# Estimates from a network trained on simulations for known or invented materials (not first-principles results)

We ran ML-r2SCAN meta-GGA on tetragonal FeNa3H7 (P4_2/mnm) and found that its electron mass (along c) is 1.2 m_e.
When tetragonal V2Co2SrO8 (I4_1/acd) is calculated with ML-r2SCAN+U, the electron mass (along c) is 10 m_e.